{"compound": "trigonal AgBiO₄F₉", "space_group": "P3̄m1", "method": "ML-r²SCAN+rVV10 shifted to the HSE06 gap", "n(0)": 1.8}